# Predictions of a model fitted to DFT (not first-principles results)

crystal	symmetry	functional	result
C₈H₁₄Te₄	P1̄	ML-r²SCAN with spin–orbit coupling	spin splitting of the valence band 0.00 meV
CaPt(SbO₄)₂	I4̄	ML-DFT-r2SCAN	predicted direct-gap volume deformation potential a_V -3.31 eV